Estimated by a model fitted to DFT

Crystal & Symmetry & Case & Theory & Result \\
\hline
rock-salt MgO & - & Zn_Mg-Fe_i complex & ML-predicted HSE06 & binding energy of the complex formed via Zn_Mg(0) + Fe_i(+3) → Zn_Mg–Fe_i(+3) 0.42 eV \\
ZnO & P63mc & Cr migration by the interstitial mechanism, wurtzite, charge 0 & surrogate r2SCAN & activation energy for migration 0.95 eV \\
GaSb & - & interstitial Ti atom in charge state +1, zinc-blende & ML-estimated HSE06 & energy barrier for diffusion (excluding formation) 1.36 eV \\
HfZrO4 & Pc & nearest-neighbor pair of interstitial Li and La at a Zr site, an ordered alloy & ML-HSE06 & binding energy of the pair in charge state 0 0.25 eV \\